Surrogate-model predictions

When TmIn₃(100) with a CoGa₃(001) overlayer is calculated with ML-predicted r2SCAN+rVV10, the ideal work of separation is 2.44 J/m2.
When MgO(100) with an Ac(100) overlayer is calculated with ML-predicted r2SCAN+rVV10 (remark: this method failed a lab check: work of separation), the ideal work of separation is 0.45 J/m2.
When Ir(111) with a LaCd(111) overlayer is calculated with ML-predicted r2SCAN+rVV10, the ideal work of separation is 3.42 J/m2.
We ran ML-predicted r2SCAN+rVV10 on Cmcm ZrSi2(001) on Pnma SrTa2O6(100) (remark: this method failed a lab check: work of separation) and found that its ideal work of separation is 1.22 J/m2.
When P2/c GdTaO4(001) on Cmcm Ta3N5(110) is calculated with ML-predicted r2SCAN+rVV10, the ideal work of separation is 1.52 J/m2.
We ran ML-predicted r2SCAN+rVV10 on cubic GaN(110) with a V₃S(110) overlayer (remark: this method failed a lab check: work of separation) and found that its ideal work of separation is 2.53 J/m2.
When SnO₂(101) with a Pd₃B(010) overlayer is calculated with ML-predicted r2SCAN+rVV10 (remark: this method failed a lab check: work of separation), the ideal work of separation is 2.01 J/m2.
We ran ML-predicted r2SCAN+rVV10 on TiIr₃(111) with a Pd₂Si(11-21) overlayer and found that its ideal work of separation is 4.13 J/m2.
When Ba₅Ta₄O₁₅(0001) with a Pd₃Sn(111) overlayer is calculated with ML-predicted r2SCAN+rVV10 (remark: this method failed a lab check: work of separation), the ideal work of separation is 0.76 J/m2.
We ran ML-predicted r2SCAN+rVV10 on ZnF₂(110) with a Nb₂Se(100) overlayer (remark: this method failed a lab check: work of separation) and found that its ideal work of separation is 0.92 J/m2.
We ran ML-predicted r2SCAN+rVV10 on AuI(001) with a Ru₂B₃(10-10) overlayer (remark: this method failed a lab check: work of separation) and found that its ideal work of separation is 0.78 J/m2.
We ran ML-predicted r2SCAN+rVV10 on BaZrN₂(001) with a Nb₂Se₉(010) overlayer and found that its ideal work of separation is 0.69 J/m2.
We ran ML-predicted r2SCAN+rVV10 on ErMg(110) with a LuIr₂(111) overlayer and found that its ideal work of separation is 3.9 J/m2.
We ran ML-predicted r2SCAN+rVV10 on LaH₂(110) with a TiO(201) overlayer and found that its ideal work of separation is 1.57 J/m2.
We ran ML-predicted r2SCAN+rVV10 on LiH(100) with a Co₂FeAl(111) overlayer (remark: this method failed a lab check: work of separation) and found that its ideal work of separation is 1.5 J/m2.
We ran ML-predicted r2SCAN+rVV10 on TiS₃(001) with a Ni₂B(110) overlayer (remark: this method failed a lab check: work of separation) and found that its ideal work of separation is 1.96 J/m2.
When Ac(111) with a Bi(01-12) overlayer is calculated with ML-predicted r2SCAN+rVV10, the ideal work of separation is 1.83 J/m2.
We ran ML-predicted r2SCAN+rVV10 on BeO(10-10) with a NaYS₂(0001) overlayer and found that its ideal work of separation is 0.39 J/m2.
When Sb(0001)/PbF₂(111) is calculated with ML-predicted r2SCAN+rVV10 (remark: this method failed a lab check: a work of adhesion's change between two substrates), the ideal work of separation is 0.31 J/m2.
When NdMg₂(111) with a BiTi₈O₇(010) overlayer is calculated with ML-predicted r2SCAN+rVV10, the ideal work of separation is 1.88 J/m2.
We ran ML-predicted r2SCAN+rVV10 on Fm-3m PbSe(100) on Pmn21 Cu2ZnSiS4(010) and found that its ideal work of separation is 0.36 J/m2.
When Cu₂GeTe₃(101) with a Sr(0001) overlayer is calculated with ML-predicted r2SCAN+rVV10, the ideal work of separation is 1.62 J/m2.
When I41md NbP(101) on Pm-3m SmRh(110) is calculated with ML-predicted r2SCAN+rVV10, the ideal work of separation is 3.11 J/m2.
When YGa₂(11-20) with a TiN(100) overlayer is calculated with ML-predicted r2SCAN+rVV10, the ideal work of separation is 1.38 J/m2.